ML estimates for possibly hypothetical materials

ML-r²SCAN predicts that the yttrium molybdenum platinum carbide YMo2Pt2C (P4/mmm) has an Im ε_inter at ħω = 1 eV of 34.1.
ML-HSE06 gives the Zr-Ga compound ZrGa2 (P6_222) a ρ of 7.31 g/cm^3.
ML-r2SCAN+rVV10 shifted to the HSE06 gap gives the sodium copper telluride Na3CuTe2 (Pnma) an estimated onset–gap separation (E_onset − E_gap) of 0.115 eV.
ML-r²SCAN gives the Sc-Ir-Ni compound Sc4IrNi3 (Pmmm) a visible light transmittance of a 10 nm film of 48.2 %.
ML-r2SCAN + SOC predicts that Cs2GeSe3 (Cmce) has a valence-band spin-splitting energy of 0.00 meV.
ML-r²SCAN predicts that TaNi2Ir (Amm2) has a speed of longitudinal sound waves of 5.23 km s⁻¹.
ML-r²SCAN gives AlGe2LiP4 (I-4) an n-type DOS effective mass of 0.81 m_0.
ML-r²SCAN gives the Ti-Fe-Mg compound Ti2Fe3Mg (P6_3/mmc) a lowest unscreened intraband plasma energy over electric-field directions of 2.40 eV.
ML-r2SCAN+U gives V2OF7 (Pc) a d ln μ/d ln V of the magnetic moment μ of -0.01.
ML-r2SCAN+rVV10 predicts that the rutile-type MgF2(110)–Bi(0001) interface has an interfacial distance of 2.55 angstrom.
ML-r²SCAN gives BiGe2Ti5 (I4/mcm) an Im ε_inter at ħω = 0.75 eV of 36.7.
ML-r²SCAN gives Au2MoO6 (Pbam) a μ_0M_s of 0.002 T.
ML-r²SCAN gives Ga3Ir3Pd4Sc11Y (P4/mmm) an Im ε_inter at ħω = 0.5 eV of 82.
ML-r²SCAN predicts that TiGeO4 (Cmmm) has a ρ of 5.20 g/cm^3.
ML-r2SCAN+rVV10 with HSE06 band edges predicts that the Pt(110) [Fm-3m]/BaHfN2(001) [P4/nmm] interface (remark: this method failed a lab check) has a p-type barrier height of 1.25 eV.
ML-r2SCAN+U shifted to the HSE06 gap gives the sodium cerium chromium fluoride Na2CeCrF8 (P-1) a theoretical maximum power conversion efficiency of a 0.5 μm thick solar cell from direct absorption of 0.3 %.
ML-r2SCAN+rVV10 predicts that AsGe2Nd6S3 (C2/m) has a lowest volume plasmon energy Ep of 14.5 eV.
ML-r²SCAN gives the V-Cr-Mn compound VCr3Mn4 (Pmmm) an Im ε_inter at ħω = 1.5 eV of 15.6.
ML-r2SCAN+rVV10 predicts that Al2O7Sb2Sr (Cmmm) has a net spin moment of 0.000 μB/atom.
ML-r²SCAN predicts that the Ba-Sr-Al compound BaSr2Al4 (Immm) has an Im ε_inter at ħω = 1 eV of 19.6.
ML-r²SCAN gives K7LiSi8 (Pa-3) a mean atomic volume of 30.6 Å³ per atom.
ML-r²SCAN predicts that Ga2S5Si (P2_1) (at 300 K) has a heat-capacity-weighted relative anharmonic linewidth (% of phonon frequency) of 1.11.
ML-r²SCAN gives the Mn-Ga-Ni-Mo compound Mn13Ga3Ni12Mo2 (I4/mmm) a min. plasma freq. of 2.13 eV.
ML-r2SCAN + SOC gives CdSc2S4 (Cmcm) a SOC-induced conduction-band spin splitting of 0.0 meV.
ML-r2SCAN+rVV10 predicts that C8H14GeO12 (P2_1) has a density of states effective mass of holes of 11.3 m_0.
ML-r2SCAN+rVV10 gives the ruthenium indium phosphide RuIn31P32 (P-43m) an energetic preference for ferromagnetism over the lowest-lying alternative ordering of -2 meV per magnetic atom.
ML-r²SCAN predicts that the copper silicide Cu5Si3 (I4/mcm) has a ρ of 6.65 g/cm^3.
ML-r2SCAN+rVV10 predicts that AsK3S3 (P2_13) has an elastic stiffness constant C12 of 11 GPa.
ML-r2SCAN + SOC predicts that the barium indium selenide Ba5In2Se8 (Cmce) has a coefficient α of the linear-in-k spin splitting in the conduction band of 0.0000 eV Å.
ML-r²SCAN predicts that Te6O13 (P21/m) has an E_form (SOC) of -1.01 eV atom⁻¹.
ML-r²SCAN gives Y2CuSi6Al (I-4m2) an absorption cross section per unit volume of a small sphere in water from 700 to 1350 nm of 3.65 μm²/μm³.
ML-r²SCAN predicts that As4OsSi4 (P1) has a bulk modulus of elasticity of 115 GPa.